## Bi(0001) on ZnF2(100) (rutile structure)
ML-r²SCAN+rVV10 with HSE06 band edges results
n-type Schottky barrier: 0.5 eV

## Co(0001) on Ti-ended PbTiO3(100) (tetragonal perovskite structure)
ML-r²SCAN+rVV10 with HSE06 band edges results
n-type Schottky barrier: 0.8 eV